Estimates for ideal, clean interfaces

| compound | method | remark | work of separation [J/m^2] |
|---|---|---|---|
| IrO2(110) with a HfW2(110) overlayer | ML-predicted r²SCAN+rVV10 | - | 5 |
| R-3m RbSmO2(10-14) on F-43m ScAuSn(110) | ML-predicted r²SCAN+rVV10 | - | 1.14 |
| P63/mmc Ti(0001) on Fm-3m YSe(100) | ML-predicted r²SCAN+rVV10 | - | 2.06 |
| Pm-3m NbRh3(100) on Pm-3m LaAlO3(100) | ML-predicted r²SCAN+rVV10 | this method failed a lab check: work of separation | 2.75 |
| HfGeO4(001) with a Ta2Se(001) overlayer | ML-predicted r²SCAN+rVV10 | this method failed a lab check: work of separation | 0.54 |
| ZrSe3(001) with a Ba3MgNb2O9(01-11) overlayer | ML-predicted r²SCAN+rVV10 | - | 0.49 |
| AlSb(111)A with a Ti2GaN(0001) overlayer | ML-predicted r²SCAN+rVV10 | this method failed a lab check: work of separation | 3.06 |
| K2Se(110) with an InSb(110) overlayer | ML-predicted r²SCAN+rVV10 | - | 0.44 |
| TbZn(100) with a TiAl3(101) overlayer | ML-predicted r²SCAN+rVV10 | - | 3.07 |
| Co2MnSi(110) with a Ru5Si3(110) overlayer | ML-predicted r²SCAN+rVV10 | - | 4.45 |
| Fm-3m Al(100) on Fm-3m ThP(100) | ML-predicted r²SCAN+rVV10 | - | 1.37 |
| ZnO(0001)A with a Zr(0001) overlayer | ML-predicted r²SCAN+rVV10 | this method failed a lab check: work of separation | 4.97 |
| Fm-3m Rb2PtCl6(100) on I-42m Ag2BaGeS4(001) | ML-predicted r²SCAN+rVV10 | - | 0.23 |
| Pm-3m ScPd3(100) on Pbam Ru5Si3(100) | ML-predicted r²SCAN+rVV10 | - | 3.87 |
| SrHCl(001) with a SrS(100) overlayer | ML-predicted r²SCAN+rVV10 | - | 0.63 |
| IrO2(100) with a Ru5Si3(100) overlayer | ML-predicted r²SCAN+rVV10 | - | 3.39 |
| SrO(100) with a ZnP2(001) overlayer | ML-predicted r²SCAN+rVV10 | - | 0.71 |
| Ca2GeO4(101) with an AlB2-type YSi2(11-20) overlayer | ML-predicted r²SCAN+rVV10 | this method failed a lab check: work of separation | 1.16 |
| KInTe2(110) with a hexagonal NbN(10-11) overlayer | ML-predicted r²SCAN+rVV10 | this method failed a lab check: work of separation | 2.07 |
| Pnma CaZrO3(001) on I-42d CuGaSe2(110) | ML-predicted r²SCAN+rVV10 | - | 0.98 |
| MgGeN2(010) with a TiO2(101) (I4_1/amd) overlayer | ML-predicted r²SCAN+rVV10 | - | 1.24 |
| MgTe(10-10) with a Fe4N(100) overlayer | ML-predicted r²SCAN+rVV10 | this method failed a lab check: work of separation | 1.28 |
| Fm-3m LaSb(100) on F-43m BP(110) | ML-predicted r²SCAN+rVV10 | this method failed a lab check: work of separation | 1.25 |
| SiGe(110) with a LaPt2(110) overlayer | ML-predicted r²SCAN+rVV10 | this method failed a lab check: work of separation | 2.8 |
| Na3As(0001) with a Sb2Te(0001) overlayer | ML-predicted r²SCAN+rVV10 | this method failed a lab check: work of separation | 0.44 |
| CuGaO2(01-12) with a Cs(100) overlayer | ML-predicted r²SCAN+rVV10 | this method failed a lab check: work of separation | 0.68 |
| CdSnAs2(110) with a Fe(110) overlayer | ML-predicted r²SCAN+rVV10 | this method failed a lab check: work of separation | 2.26 |
| TiAl(001) with a CoB(210) overlayer | ML-predicted r²SCAN+rVV10 | - | 5.15 |
| Pm-3m Fe4N(100) on R-3m MoB2(10-14) | ML-predicted r²SCAN+rVV10 | - | 4.77 |
| BaZnF4(010) with a SrTl(110) overlayer | ML-predicted r²SCAN+rVV10 | this method failed a lab check: work of separation | 0.87 |
| c-BN(100) with a MoP(10-10) overlayer | ML-predicted r²SCAN+rVV10 | this method failed a lab check: work of separation | 1.54 |
| Er2O2Se(0001) with an Al(111) overlayer | ML-predicted r²SCAN+rVV10 | this method failed a lab check: work of separation | 1.19 |